ML-HSE06 + SOC gives the AlN/Al₀.₁₈₇₅Ga₀.₈₁₂₅As interface, pseudomorphic on GaAs(001) a predicted bandgap of Al₀.₁₈₇₅Ga₀.₈₁₂₅As of 1.70 eV.

ML-HSE06 + SOC predicts that the AlAs₀.₀₆₂₅P₀.₉₃₇₅/AlAs₀.₃₇₅P₀.₆₂₅ interface, pseudomorphic on Al₀.₆₂₅Ga₀.₃₇₅P(001) has a predicted bandgap of AlAs₀.₃₇₅P₀.₆₂₅ of 1.92 eV.

ML-HSE06 + SOC gives the In₀.₃₁₂₅Ga₀.₆₈₇₅As₀.₄₃₇₅P₀.₅₆₂₅/InAs interface, pseudomorphic on GaSb(001) a predicted bandgap of InAs of 0.269 eV.

ML-HSE06 + SOC predicts that the InAs/Hg₀.₁₈₇₅Cd₀.₈₁₂₅Se interface, pseudomorphic on GaSb(001) has a predicted bandgap of Hg₀.₁₈₇₅Cd₀.₈₁₂₅Se of 1.00 eV.

ML-HSE06 + SOC gives the MgS/GaAs₀.₉₃₇₅Sb₀.₀₆₂₅ interface, pseudomorphic on AlAs₀.₈₇₅Sb₀.₁₂₅(001) a predicted bandgap of GaAs₀.₉₃₇₅Sb₀.₀₆₂₅ of 1.00 eV.

ML-HSE06 + SOC predicts that the AlAs₀.₂₅P₀.₇₅/Al₀.₅Ga₀.₅As interface, pseudomorphic on AlAs₀.₇₅Sb₀.₂₅(001) has a predicted bandgap of Al₀.₅Ga₀.₅As of 1.67 eV.

ML-HSE06 + SOC predicts that the In₀.₂₅Ga₀.₇₅As₀.₀₆₂₅Sb₀.₉₃₇₅/Al₀.₈₇₅Ga₀.₁₂₅As₀.₀₆₂₅P₀.₉₃₇₅ interface, pseudomorphic on AlAs₀.₁₂₅P₀.₈₇₅(001) has a predicted bandgap of Al₀.₈₇₅Ga₀.₁₂₅As₀.₀₆₂₅P₀.₉₃₇₅ of 2.16 eV.

ML-HSE06 + SOC gives the In₀.₄₃₇₅Ga₀.₅₆₂₅Sb/In₀.₃₁₂₅Al₀.₃₇₅Ga₀.₃₁₂₅Sb interface, pseudomorphic on GaSb(001) a predicted bandgap of In₀.₃₁₂₅Al₀.₃₇₅Ga₀.₃₁₂₅Sb of 0.90 eV.

ML-HSE06 + SOC predicts that the Si₀.₄₆₈₇₅Ge₀.₅₃₁₂₅/In₀.₀₆₂₅Al₀.₂₅Ga₀.₆₈₇₅As interface, pseudomorphic on Ge(001) has a predicted bandgap of In₀.₀₆₂₅Al₀.₂₅Ga₀.₆₈₇₅As of 1.43 eV.

ML-HSE06 + SOC gives CdSe/Cd0.4375Mg0.5625Se on InP(110) a predicted bandgap of Cd₀.₄₃₇₅Mg₀.₅₆₂₅Se of 2.46 eV.

ML-HSE06 + SOC gives the AlAs₀.₃₁₂₅Sb₀.₆₈₇₅/GaAs₀.₅₆₂₅Sb₀.₄₃₇₅ interface, pseudomorphic on AlAs₀.₅₅Sb₀.₄₅(001) a predicted bandgap of GaAs₀.₅₆₂₅Sb₀.₄₃₇₅ of 0.67 eV.

ML-HSE06 + SOC predicts that the In₀.₅Ga₀.₅P/In₀.₄₃₇₅Al₀.₃₇₅Ga₀.₁₈₇₅P interface, pseudomorphic on InP(001) has a predicted bandgap of In₀.₄₃₇₅Al₀.₃₇₅Ga₀.₁₈₇₅P of 1.67 eV.